A fitted model's guesses for real and hypothetical materials (not calculations).

## V(110) deposited on Sc2O3(110)
ML-r2SCAN+rVV10 with HSE06 band edges results
electron barrier height: 1.3 eV

## Pd(111) deposited on N-terminated ε-TaN-type TaN(11−21)
ML-r2SCAN+rVV10 results
remark: this method failed a lab check
interfacial work of separation: 3.2 J/m2

## Co2FeGa(100) contact on InPO4(112)
ML-r2SCAN+rVV10 with HSE06 band edges results
remark: this method failed a lab check
electron barrier height: 1.2 eV

## Ir(001) deposited on KBr(110)
ML-r2SCAN+rVV10 results
remark: this method failed a lab check
interfacial work of separation: 0.7 J/m2

## Cr (Im-3m), dilute Ag solute
ML-r²SCAN results
solution energy relative to the elemental solute: 1.9 eV

## ML BiOCl supported on Au(100)
ML-r2SCAN+rVV10 with HSE06 band edges results
remark: this method failed a lab check
electron barrier height: 0.0 eV

## PrMo2SbO9 (C2/c)
ML-r²SCAN results
average electron effective mass: 3 m_0

## AuZn5Ga2 (Cm)
ML-r²SCAN results
plasma frequency ω_p: 7.0 eV

## AgIn2S4 (Fd-3m)
ML-HSE results
predicted electronic band gap: 0.0 eV

## CoP (P-43n)
ML-HSE results
heat of formation: -0.5 eV per atom

## AgInO2 (P6_3/mmc)
ML-r²SCAN results
high-frequency dielectric constant: 5.1

## Hf3Nb3N (Fd-3m)
ML-r²SCAN results
G-modulus: 52 GPa